Predictions of a model fitted to DFT for possibly hypothetical materials (not calculations):

[ML-r²SCAN] La gate on Al2O3 (remark: a learned potential made the glass): unrelaxed W_sep = 3.2 J/m²
[ML-r²SCAN] monoclinic Hf21Nb7Zn5Ir2Rh15 (space group Cm, #8): K_0 = 176 GPa